Formula, Space group, Theory, low-frequency dielectric constant
BiPrO3, R-3c, ML-DFT (r2SCAN), 40
LaInS3, Pmm2, ML-r²SCAN and r²SCAN+rVV10, 20
Ba5(TaO4)3Cl, P6_3/m, ML-DFT (r2SCAN), 11
MgFeGe2Os2S6O4, C2/c, ML-r²SCAN+U and HSE06, 12
BaSi3Ni6PbS2O20, R-3, ML-r²SCAN+U and HSE06, 11
K4TlVMo2O12, P-1, ML-DFT (r2SCAN), 8
Sr3SnSeS3, Pccm, ML-r²SCAN and r²SCAN+rVV10, 24
KMnSb, P4/nmm, ML-r²SCAN+rVV10 and PBEsol+U, 11
PtSnTe, Pca2_1, ML-DFT (r2SCAN), 32
SrLuAl3O7, Cmm2, ML-DFT (r2SCAN), 10
RaTe3O8, C2/c, ML-DFT (r2SCAN), 17
Ge2CS3, Cm, ML-r²SCAN and r²SCAN+rVV10, 9
CoNbO4, C2/m, ML-r²SCANh, 12
AlPO3, R-3, ML-r²SCAN+U and HSE06, 6.1
CuHg2InS4, I-42m, ML-HSEsol, 16
RbKHgBr4, P21/m, ML-r²SCAN and r²SCAN+rVV10, 8
MgGeB2O6, C2/c, ML-DFT (r2SCAN), 9
K10Rb2TaSbO10, R3c, ML-r²SCANh, 7
Tl2NpGeS4, P2/m, ML-r²SCAN+rVV10, 47
Cd2Ca2Sb2O, I4/mmm, ML-r²SCAN and r²SCAN+rVV10, 24
VSb3O6(SO4)4, P1, ML-DFT (r2SCAN), 10
La2I3Cl3, Cm, ML-DFT (r2SCAN), 10
Zr24IrO47, P1, ML-DFT (r2SCAN), 22
Ga3Sn2Sb3C8, C2, ML-DFT (r2SCAN), 14
Sc4Cr2O9, P-3c1, ML-r²SCAN+U and HSE06, 15
BaAl2O4, C2, ML-r²SCAN+rVV10, 11
ZnSiP2, I-42d, ML-r²SCANh, 11
Sn3Ge7O20, Cmmm, ML-DFT (r2SCAN), 14
La6BeO4(PO4)4, P-1, ML-hybrid DFT (HSE06), 15
LiClO4, Cmcm, ML-DFT (r2SCAN), 6.3
K4LiInPt2S5, R-3, ML-r²SCAN and r²SCAN+rVV10, 11
CaTeO4, P2_1/c, ML-DFT (r2SCAN), 12